CaNb2ZnCoRh4O14 (P3m1) by ML-r²SCAN+U → Young's modulus 176 GPa
OSe2Sm2 (Cmc2_1) by ML-r²SCAN shifted to the HSE06 gap → optical anisotropy Δn (589 nm) 0.13
MnNi6Ta3 (Cm) by ML-DFT (r2SCAN) → reflectivity at 450 nm 55 %
Sc2RuCu (Fm-3m) by ML-DFT (r2SCAN) → Poisson coefficient 0.33
GeH4O14Se2Sr3 (C2/c) by ML-r²SCAN+rVV10 → energy offset of the second conduction band from the first 0.9 eV
Ge2Ti(HO3)3 (C2/c) by ML-hybrid DFT (HSE06) → mass per unit volume 3.3 g/cm³
As4I2ORa8 (I4/mmm) by ML-r²SCAN + spin-orbit coupling → valence-band spin-splitting energy 0.0 meV
Cl6K2MnSn (R-3) by ML-r²SCAN+U+rVV10 → mass per unit volume 2.7 g/cm³